Estimated by a model fitted to DFT

According to ML-estimated HSE06, the first-neighbour pair formed by the Al_Si substitutional defect and substitutional O on the N site in beta-Si3N4 (P63/m) has a binding energy for E_F pinned at mid-gap of 1.3 eV.
According to ML-HSE06, diffusing S interstitials in charge state -2 in GeO2 (rutile) has an activation energy for migration of 0.62 eV.